Surrogate-model predictions

The N_O-N_O pair in bixbyite Y2O3 was studied in ML-estimated HSE06, where its neutral-state association energy equals 0.96 eV.
Within estimated HSE06, a complex of C at a P site and a Cu_i interstitial in zinc-blende GaP is found to have a binding energy (positive if they attract) (between neutral defects) of 2.8 eV.
Within surrogate HSE06, As at a site normally held by Cd next to the Zr_Cd substitutional defect in zinc-blende CdTe (F-43m) is found to have a binding energy when E_F lies at the valence band's top of -0.29 eV.
A nearest-neighbor pair of a vacant O site and substitutional Ag on the Zr sublattice in monoclinic ZrO2 (P21/c) was studied in ML-predicted HSE06, where its charge-conserving binding energy for Ag_Zr(-3) + v_O(+2) → Ag_Zr–v_O(-1) equals 2.32 eV.
Within ML-predicted HSE06, the nearest-neighbour configuration of the O_C substitutional defect and As on the C sublattice in 4H-SiC (P63mc) is found to have a fixed-charge binding energy (q = +3) of -0.77 eV.
Within ML-predicted HSE06, the first-neighbour pair formed by substitutional Re on the Ga site and Hf at a site normally held by Ga in wurtzite GaN is found to have a E_B (neutral) of 0.98 eV.
Within ML-predicted HSE06, As on O's site next to Mg on Zr's site in Hf0.5Zr0.5O2 in hafnia's polar orthorhombic form, with Hf and Zr in alternate (001) planes is found to have a binding energy, neutral complex from neutral partners of 4.18 eV.
Within ML-predicted HSE06, the nearest-neighbour configuration of Fe on the Ga sublattice and substitutional B on the Ga site in monoclinic Ga2O3 is found to have a binding energy (positive if they attract) (Fermi level at the conduction band's bottom) of 0.18 eV.
Mg occupying one Si site adjacent to As occupying one Si site in c-Si was studied in ML-estimated HSE06, where its binding energy for As_Si(+1) + Mg_Si(0) → As_Si–Mg_Si(+1) equals 0.93 eV.
The C_B-Fe_B complex in bulk hexagonal BN was studied in ML-predicted HSE06, where its binding energy for all-neutral constituents equals 2 eV.
Within estimated HSE06, Ge on Si's site next to Y on Si's site in alpha-quartz SiO2 is found to have a binding energy of the pair in charge state 0 of 0.16 eV.
A complex of interstitial F and an interstitial As atom at nearest-neighbour separation in zinc-blende GaAs was studied in ML-HSE06, where its charge-neutral pair binding energy equals 1.44 eV.
Within estimated HSE06, La on Si's site next to Ta on Si's site in beta-Si3N4 is found to have a binding energy of the -1 complex of 0.41 eV.
Within ML-estimated HSE06, the nearest-neighbour pair of an empty Ge lattice site and S on the Si sublattice in zinc-blende SiGe (an ordered alloy) is found to have a charge-conserving binding energy for S_Si(0) + v_Ge(-2) → S_Si–v_Ge(-2) of 2.4 eV.
Within ML-predicted HSE06, a Ge_C substitution paired with a fluorine atom at an interstitial site in diamond is found to have a binding energy for Ge_C(0) + F_i(-1) → Ge_C–F_i(-1) of -0.27 eV.
Within ML-estimated HSE06, the V_Al-O_i pair in alpha-Al2O3 (R-3c) is found to have a binding energy (positive if they attract) (between neutral defects) of 2.57 eV.
Within surrogate HSE06, Ga on the Sr sublattice immediately neighbouring the F_i defect in tetragonal SrTiO3 (I4/mcm) is found to have a neutral binding energy of 2.82 eV.
Within estimated HSE06, F on O's site next to Fe on Hf's site in hafnon (HfSiO4) is found to have a binding energy (positive if they attract) (Fermi level at mid-gap) of 0.74 eV.
The Sc_B-O_i pair in zinc-blende BAs was studied in ML-predicted HSE06, where its binding energy (attraction positive) for Sc_B(0) + O_i(0) → Sc_B–O_i(0) equals 0.46 eV.
Within ML-HSE06, Sn on Al's site next to a vacancy of N in wurtzite AlN (P63mc) is found to have a binding energy for all-neutral constituents of 3.15 eV.
Within estimated HSE06, O on N's site next to interstitial Na in orthorhombic Si2N2O is found to have a neutral complex dissociation energy of 3.32 eV.
The Ge vacancy adjacent to the V_Ge defect in rutile GeO2 (P42/mnm) was studied in estimated HSE06, where its binding energy evaluated at mid-gap equals 1.34 eV.
The Sn_Zn substitutional defect as a nearest neighbour of a single Cu interstitial in zinc-blende ZnSe was studied in ML-predicted HSE06, where its binding energy for Sn_Zn(+2) + Cu_i(+1) → Sn_Zn–Cu_i(+3) equals -0.7 eV.
Within estimated HSE06, substitutional La on the In site paired with substitutional Si on the In site at nearest-neighbour distance in bixbyite In2O3 is found to have a binding energy of the +1 complex of 0.39 eV.
Within ML-estimated HSE06, an extra Cr atom between lattice sites and P substituting for Zn side by side in wurtzite ZnO is found to have an energy gain upon P_Zn(+3) + Cr_i(+2) → P_Zn–Cr_i(+5) of -1.99 eV.
The 1NN complex of Sc occupying one Sn site with substitutional O on the Sn site in litharge-type SnO was studied in surrogate HSE06, where its binding energy for all-neutral constituents equals 0.48 eV.
Substitutional iron on the zinc sublattice paired with lutetium in place of one zinc atom in InGaZnO4 (P2/m) (an ordered alloy) was studied in ML-predicted HSE06, where its charge-conserving binding energy for Fe_Zn(+1) + Lu_Zn(+1) → Fe_Zn–Lu_Zn(+2) equals -0.23 eV.
Within ML-estimated HSE06, a complex of Sn at a Ce site and a V_Ce vacancy in ceria (CeO2) (Fm-3m) is found to have a complex binding energy, Sn_Ce(0) + v_Ce(-2) → Sn_Ce–v_Ce(-2) of 0.54 eV.
Interstitial H next to interstitial H in B1 MgO was studied in ML-estimated HSE06, where its binding energy (positive if they attract) (Fermi level at mid-gap) equals -0.08 eV.
Fluorine in place of one selenium atom next to a lithium atom occupying a tungsten site in 2H-WSe2 (P63/mmc) was studied in ML-predicted HSE06, where its complex binding energy, F_Se(+1) + Li_W(-2) → F_Se–Li_W(-1) equals 2.41 eV.
A complex of a bromine atom occupying an oxygen site and a C_O substitution in monoclinic HfO2 was studied in ML-HSE06, where its reaction energy gain for Br_O(+1) + C_O(+6) → Br_O–C_O(+7) equals -0.52 eV.
Within ML-HSE06, one Zr atom in place of a host In atom adjacent to a single S atom replacing As in CuAu-I ordered InGaAs2 (P-4m2) (an ordered alloy) is found to have a binding energy of the +2 complex of -0.39 eV.